Task: estimate the ML-r²SCAN+rVV10 with HSE06 band edges result for zircon-type ZrSiO4(100) with a cubic LaP(100) overlayer.
Answer: valence offset (film less substrate) 4.53 eV

Q: What does ML-r²SCAN+rVV10 with HSE06 band edges give for trigonal CaMg2As2(0001) with a tetragonal Cu2WS4(001) overlayer?
A: The valence offset (film less substrate) is -1.94 eV.

Task: estimate the ML-r²SCAN+rVV10 with HSE06 band edges result for P63/mmc WS2(0001) on P63/mmc MoS2(0001).
Answer: valence offset (film less substrate) 0.23 eV

Task: estimate the ML-r²SCAN+rVV10 with HSE06 band edges result for cubic HfO2(110) with a rhombohedral RbLuSe2(10-11) overlayer.
Answer: valence offset (film less substrate) 1.75 eV

Task: estimate the ML-r²SCAN+rVV10 with HSE06 band edges result for tetragonal AlGaAs2(100) [zincblende (110)] with a cubic CsPbCl3(110) overlayer.
Answer: valence offset (film less substrate) -0.83 eV

Task: estimate the ML-r²SCAN+rVV10 with HSE06 band edges result for P42/mnm SnO2(101) on R-3c LaAlO3(11-20).
Answer: valence offset (film less substrate) 0.03 eV

Q: What does ML-r²SCAN+rVV10 with HSE06 band edges give for orthorhombic ZnSiN2(100) with an orthorhombic CaBr2(110) overlayer?
A: The valence offset (film less substrate) is -0.34 eV.

Task: estimate the ML-r²SCAN+rVV10 with HSE06 band edges result for orthorhombic ScAlN2(010) [wurtzite (10-10)] with a rock-salt LiI(110) overlayer.
Answer: valence offset (film less substrate) -0.61 eV

Task: estimate the ML-r²SCAN+rVV10 with HSE06 band edges result for rhombohedral BaGeF6(10-10) with a TiO2(112) (I41/amd) overlayer.
Answer: valence offset (film less substrate) 2.76 eV

Q: What does ML-r²SCAN+rVV10 with HSE06 band edges give for P63mc PbI2(0001) [4H polytype] on R-3c AlF3(10-14)?
A: The valence offset (film less substrate) is 6.49 eV.

Task: estimate the ML-r²SCAN+rVV10 with HSE06 band edges result for orthorhombic Zn2SnO4(100) [spinel (110)] with a monoclinic Cu2SiS3(010) overlayer.
Answer: valence offset (film less substrate) 1.95 eV

Q: What does ML-r²SCAN+rVV10 with HSE06 band edges give for rhombohedral KDyS2(10-14) with a tetragonal AlInP2(100) [zincblende (110)] overlayer (remark: 4f levels left out)?
A: The valence offset (film less substrate) is 1.08 eV.